# Learned estimates of DFT results for possibly hypothetical materials (not simulated directly)

Q: What does ML-r2SCAN+U give for the scandium titanium vanadium oxide ScTiVO₄ in P4₁22 (for T = 300 K)?
A: The lattice thermal conductivity (c) is 15.9 W/(m K).

Task: estimate the ML-r2SCAN+rVV10 result for the strontium magnesium phosphide SrMg₂P₂ in P3̄m1 (for T = 300 K).
Answer: lattice thermal conductivity (c) 6.9 W/(m K)

Q: What does ML-r2SCAN+rVV10 give for Ag₂CdSiTe₄ in I4̄ (for T = 300 K)?
A: The lattice thermal conductivity (c) is 0.66 W/(m K).

Task: estimate the ML-DFT (r2SCAN) result for the potassium thallium osmium oxide K₂Tl₂OsO₆ in P3m1 (for T = 300 K).
Answer: lattice thermal conductivity (c) 0.61 W/(m K)

Q: What does ML-r2SCAN+U give for Ba3CdO4 in R-3 (at 300 K)?
A: The lattice thermal conductivity (c) is 2.00 W/(m K).

Task: estimate the ML-r2SCAN+U result for ScHf₂O₄(AsO₄) in P2₁ (for T = 300 K).
Answer: lattice thermal conductivity (c) 4.2 W/(m K)

Q: What does ML-DFT (r2SCAN) give for BaSr2Zn3Se6O21 in P1 (at 300 K)?
A: The lattice thermal conductivity (c) is 0.91 W/(m K).

Task: estimate the ML-DFT (r2SCAN) result for SrBiO(PO₄) in P1̄ (for T = 300 K).
Answer: lattice thermal conductivity (c) 2.74 W/(m K)

Q: What does ML-DFT (r2SCAN) give for the strontium yttrium gallium oxide Sr₂YGaO₅ in Imma (for T = 300 K)?
A: The lattice thermal conductivity (c) is 2.31 W/(m K).

Task: estimate the ML-DFT (r2SCAN) result for Y₄Ga₂Si₃S₁₅ in P2₁/c (for T = 300 K).
Answer: lattice thermal conductivity (c) 1.09 W/(m K)

Task: estimate the ML-DFT (r2SCAN) result for LaAlSeO6 in P-31c (at 300 K).
Answer: lattice thermal conductivity (c) 7.0 W/(m K)

Q: What does ML-DFT (r2SCAN) give for the calcium gallium silver phosphide Ca₁₀Ga₃AgP₁₀ in P1̄ (for T = 300 K)?
A: The lattice thermal conductivity (c) is 1.61 W/(m K).

Task: estimate the ML-DFT (r2SCAN) result for the calcium zinc manganese selenide CaZn₂MnSe₄ in I4/mmm (for T = 300 K).
Answer: lattice thermal conductivity (c) 1.22 W/(m K)

Q: What does ML-DFT (r2SCAN) give for the calcium iridium fluoride CaIrF₆ in P3̄1c (for T = 300 K)?
A: The lattice thermal conductivity (c) is 2.24 W/(m K).

Q: What does ML-r2SCAN+U give for HgNiTa2O7 in P-1 (at 300 K)?
A: The lattice thermal conductivity (c) is 3.26 W/(m K).

Q: What does ML-DFT (r2SCAN) give for the lanthanum thulium sulfide LaTm₃S₆ in P2₁/m (for T = 300 K)?
A: The lattice thermal conductivity (c) is 3.22 W/(m K).